We used a machine-learned model to estimate what the named method would give for every value below; these are not calculations or measurements. Some random noise has been added.

We consider substitutional P on the Si site and Y on the Si sublattice in adjacent positions in the SiGe (F-43m) lattice, for which the ML-predicted HSE06 neutral complex binding energy is 1.50 eV.
Here the neutral-pair binding energy (positive when the pair is more stable than its separate neutral parts) for the 1NN complex of one F atom in an interstitial position with interstitial W in SiGe (F-43m) is given by ML-predicted HSE06 as 1.2 eV.
Question: For the nearest-neighbour pair of Au occupying one Ge site and an interstitial Pt atom in SiGe, what is the complex binding energy (sum of the two neutral formation energies minus that of the neutral pair) in ML-predicted HSE06? Answer: about 1.57 eV.
Method: ML-predicted HSE06; property: neutral-pair binding energy; structure: substitutional Hf on the Ge site paired with the B-on-Si substitution at nearest-neighbour distance in SiGe (F-43m); value: 1.0 eV.
